{"formula": "Si-terminated RuSi(111) (caesium chloride type)/Mo(110) interface", "xc": "ML-r²SCAN+rVV10", "remark": "this method failed a lab check", "work of separation (WoS) [J/m2]": 4.2}
{"formula": "TiSi₂(010) (C54 structure)/V(110) interface", "xc": "ML-r²SCAN+rVV10", "remark": "this method failed a lab check", "work of separation (WoS) [J/m2]": 4.5}
{"formula": "B-terminated VB₂(0001) (aluminium diboride type)/Ni(001) interface", "xc": "ML-r²SCAN+rVV10", "remark": "this method failed a lab check", "work of separation (WoS) [J/m2]": 5.0}
{"formula": "Sc-terminated ScB₂(11−21) (aluminium diboride type)/AgMg(110) interface", "xc": "ML-r²SCAN+rVV10", "remark": "this method failed a lab check", "work of separation (WoS) [J/m2]": 1.7}
{"formula": "V₂O₅(001) (shcherbinaite type)/Pt(111) interface", "xc": "ML-r²SCAN+rVV10", "remark": "this method failed a lab check", "work of separation (WoS) [J/m2]": 0.6}
{"formula": "Tl(0001) on VN(110) (rock salt structure)", "xc": "ML-r²SCAN+rVV10", "remark": "this method failed a lab check", "work of separation (WoS) [J/m2]": 1.5}
{"formula": "LaInO₃(100) (orthorhombic perovskite type)/TiN(001) interface", "xc": "ML-r²SCAN+rVV10", "remark": "this method failed a lab check", "work of separation (WoS) [J/m2]": 1.9}
{"formula": "YF₃(111) (β-YF3 type)/V(110) interface", "xc": "ML-r²SCAN+rVV10", "remark": "this method failed a lab check", "work of separation (WoS) [J/m2]": 1.1}
{"formula": "MgO(001) (rock salt type)/Os(0001) interface", "xc": "ML-r²SCAN+rVV10", "remark": "this method failed a lab check", "work of separation (WoS) [J/m2]": 0.8}
{"formula": "Ru(0001) on Ti-ended Ti2SC(0001) (211 MAX structure)", "xc": "ML-r²SCAN+rVV10", "remark": "this method failed a lab check", "work of separation (WoS) [J/m2]": 5.4}
{"formula": "MgO(110) (rock salt type)/Ga(010) interface", "xc": "ML-r²SCAN+rVV10", "remark": "this method failed a lab check", "work of separation (WoS) [J/m2]": 1.5}
{"formula": "BiOCl(001) (matlockite type)/Sn(100) interface", "xc": "ML-r²SCAN+rVV10", "remark": "this method failed a lab check", "work of separation (WoS) [J/m2]": 0.3}
{"formula": "SnO₂(110) (rutile type)/Zn(0001) interface", "xc": "ML-r²SCAN+rVV10", "remark": "this method failed a lab check", "work of separation (WoS) [J/m2]": 1.1}
{"formula": "Sb(0001) on SrHfO3(001) (orthorhombic perovskite structure)", "xc": "ML-r²SCAN+rVV10", "remark": "this method failed a lab check", "work of separation (WoS) [J/m2]": 0.4}
{"formula": "V₂C(111) (ζ-Fe2N type)/Os(0001) interface", "xc": "ML-r²SCAN+rVV10", "remark": "this method failed a lab check", "work of separation (WoS) [J/m2]": 4.5}
{"formula": "Nb₂C(0001) (anti-CdI2 type)/Zn(0001) interface", "xc": "ML-r²SCAN+rVV10", "remark": "this method failed a lab check", "work of separation (WoS) [J/m2]": 3.4}